Estimated by a model fitted to DFT

1. zinc-blende InP in F-43m, Ag_In substitution next to an In vacancy: surrogate HSE06 (remark: shallow levels aren't counted) ε(-1/-2) above the valence band maximum 0.87 eV
2. 4H-SiC, Cl_i interstitial paired with interstitial fluorine: ML-HSE06 binding energy with pair and constituents neutral 4.37 eV
3. hafnon, HfSiO4, single Sb atom replacing Hf immediately neighbouring a single Cl interstitial: surrogate HSE06 binding energy (positive if they attract) (Sb_Hf(-2) + Cl_i(-1) → Sb_Hf–Cl_i(-3)) 0.06 eV
4. diamond-cubic Ge, Ga on the Ge sublattice as a nearest neighbour of an interstitial N atom: estimated HSE06 complex binding energy with E_F at mid-gap 0.65 eV
5. cubic In2O3, nearest-neighbor pair of Zn replacing an In atom and Ca at an In site: ML-predicted HSE06 (remark: shallow levels aren't counted) E(0/-1) − E_VBM 1.35 eV
6. monoclinic HfO2, O interstitial and La occupying one Hf site side by side: ML-estimated HSE06 (remark: shallow levels aren't counted) (+1/0) level measured from the valence band maximum 1.22 eV
7. monoclinic ZrO2 in P21/c, O on the Zr sublattice adjacent to a single C atom replacing O: ML-estimated HSE06 binding energy (positive if they attract) (C_O(-2) + O_Zr(0) → C_O–O_Zr(-2)) 2.49 eV
8. Hf0.5Zr0.5O2 in hafnia's polar orthorhombic form, with Hf and Zr in alternate (001) planes, Mg on Zr's site next to Si on Hf's site: ML-HSE06 E_B (neutral) 1.31 eV
9. θ-aluminum(III) oxide in C2/m, #12, vanadium interstitial defect adjacent to an I-for-O substitution: ML-estimated hybrid DFT (HSE06) (remark: shallow levels aren't counted) transition level below conduction band (+1/0) 0.96 eV
10. Y3Al5O12 in Ia-3d, Ge_int carrying total charge +4, garnet: ML-predicted HSE06 rate-limiting migration barrier 1.43 eV
11. InGaAs2 in P-4m2, Ru_i^+1, ordered zinc-blende: ML-predicted r2SCAN hopping barrier for long-range diffusion 0.54 eV
12. crystalline InGaZnO4, with Ga and Zn ordered in rows, Y occupying one Ga site immediately neighbouring Cd substituting for Zn: ML-predicted HSE06 binding energy of the +1 complex 0.09 eV
13. tungstenite (WS2) in P63/mmc, substitutional molybdenum on the tungsten sublattice next to a rhenium atom occupying a tungsten site: surrogate HSE06 (remark: shallow levels aren't counted) 0/-1 thermodynamic level below the CBM 0 eV
14. β-Si3N4, 1NN complex of a single Ca atom replacing Si with a single Si atom replacing N: ML-predicted HSE06 neutral binding energy 5.31 eV
15. h-BN in P63/mmc, Nb on B's site next to O on N's site: surrogate HSE06 binding energy associated with Nb_B(+2) + O_N(+1) → Nb_B–O_N(+3) -1.58 eV
16. silicon, Ag_Si substitution next to a Se atom occupying a Si site: ML-HSE06 binding energy for Ag_Si(-1) + Se_Si(0) → Ag_Si–Se_Si(-1) 2.07 eV
17. C, C-site Ca with an adjacent C vacancy with charge 0, diamond-cubic: ML-estimated r2SCAN migration barrier 9.2 eV
18. wurtzite AlN in P63mc, Sc_Al-Na_i pair: estimated HSE06 (remark: shallow levels aren't counted) +1/-1 level below the conduction band minimum 0.39 eV
19. bulk 2H-MoS2, complex of F in place of one S atom and Sn in place of one Mo atom: ML-estimated HSE06 neutral binding energy 1.48 eV
20. zinc-blende GaSb, Zn on Ga's site next to interstitial Na: ML-HSE06 energy lowering upon pairing, Zn_Ga(-1) + Na_i(+1) → Zn_Ga–Na_i(0) 0.32 eV
21. hexagonal OZn in P6<sub>3</sub>mc, interstitial vanadium diffusion, wurtzite, neutral charge state: surrogate DFT-r2SCAN migration barrier 1.01 eV
22. zinc-blende CdTe in F-43m, As_Te-Hf_Cd complex: ML-HSE06 energy released by the reaction As_Te(-1) + Hf_Cd(+2) → As_Te–Hf_Cd(+1) 0.88 eV
23. zinc-blende ZnSe in F-43m, Si_Zn-Be_i complex: estimated HSE06 E_B (neutral) 0.35 eV
24. SiO2 in P3221, H in interstitial configuration [+1], α-quartz: estimated r2SCAN migration energy 0.51 eV